Rough figures, taken from calculations and perturbed at random

Within approximate HSE06, Al on Ga's site next to P on N's site in α-GaN is found to have a charge-conserving binding energy for Al_Ga(0) + P_N(0) → Al_Ga–P_N(0) of -0.42 eV.
Within approximate HSE06, a V_O vacancy in monoclinic HfO2 is found to have a +2/+1 level below the conduction band minimum of 1.82 eV.
A complex of Zn at a site normally held by Al and substitutional Li on the Al site at nearest-neighbour separation in wurtzite AlN in P63mc was studied in approximate HSE06, where its E(+1/0) − E_VBM equals 0.01 eV.
The Mg-on-Al substitution immediately neighbouring Cl on the O sublattice in α-Al2O3 in R-3c was studied in approximate HSE06, where its equilibrium binding energy at mid-gap equals 0.79 eV.
Within approximate HSE06, the first-neighbour pair formed by one Al atom in place of a host B atom and substitutional Be on the B site in h-BN in P63/mmc is found to have a binding energy when E_F lies at mid-gap of 0.04 eV.
B on the Si site next to substitutional B on the Si sublattice in c-Si was studied in approximate HSE06, where its charge-neutral pair binding energy equals 0.14 eV.